Formula, Symmetry, Case, Functional, Result
monoclinic C12H12CuN2O6S, "C2/c, #15", -, ML-r2SCAN+rVV10, fractional change in magnetic moment per fractional change in volume 0.02
trigonal Au6InGa3, "P-31m, #162", -, ML-DFT-r2SCAN, theoretical density 13.0 g/cm³
P-3m1 Tm2O2S(01-11) on Fm-3m SrF2(111), -, -, ML-r2SCAN+rVV10, dipole potential step across the interface 0.89 eV
hexagonal NReSi, "P-62m, #189", -, ML-DFT-r2SCAN, inverse volume compressibility 284 GPa
ScTi4N6, Cmcm, -, ML-DFT-r2SCAN, free-carrier plasma energy without interband screening 2.65 eV
Ir2MgGe, P1, -, ML-DFT-r2SCAN, energy of the lowest plasmon mode 20.3 eV
tetragonal MgTiCuIn, "P4mm, #99", -, ML-DFT-r2SCAN, Im ε_inter at ħω = 5 eV 7.23
tetragonal YAu2ZnIn, "I-4m2, #119", -, ML-DFT-r2SCAN, DOS at the Fermi level 0.465 per eV per atom
orthorhombic TiMnCo, "Imma, #74", -, ML-DFT-r2SCAN, ρλ 14.4 ×10⁻¹⁶ Ω m²
Sb2Te3, Pnma, -, ML-r2SCAN+rVV10 shifted to the HSE06 gap, birefringence in the long-wavelength limit 1.26
tetragonal Mg6ZnMnO8, "P4/mmm, #123", -, ML-DFT-HSE06, magnetic moment 0.000 μB/atom
orthorhombic VRuAs, "Pnma, #62", "Vac_V^0 center, V-rich", ML-DFT-r2SCAN, formation energy before relaxation 1.38 eV